# Machine-learning estimates for known or invented materials (not simulated directly)

- potassium tantalate (110)/iridium(001) interface: ML-r2SCAN+rVV10 with HSE06 band edges n-type SBH 0.20 eV
- InAs1−xPx (x = 0.8125)–In0.5Al0.5As0.5P0.5 heterointerface grown on In0.25Al0.75As(001): ML-HSE06 + SOC (remark: this method failed a lab check) band offset CBM(In0.5Al0.5As0.5P0.5) − CBM(InAs0.1875P0.8125) 0.57 eV
- SrCr8Cu7Te24O8 [#2]: ML-r2SCAN+U shear modulus μ 15.1 GPa
- Li13Zn4N7 [#166], (01-12) surface: ML-r2SCAN meta-GGA ionization potential (IP) 2.94 eV